Within ML-DD-RSH-CAM, an In dopant on a Zn site (InZn) in La₂ZnZrS₆ [P2₁/c, no. 14] (remark: further charges may be stable) is found to have a (+1/0) thermodynamic transition level above the valence band edge of 2.30 eV.
S on K's site in K6LiNp3Ag2S12 [P-1] was studied in ML-HSE06 (remark: further charges may be stable), where its (+1/0) thermodynamic transition level above the valence band edge equals 0.60 eV.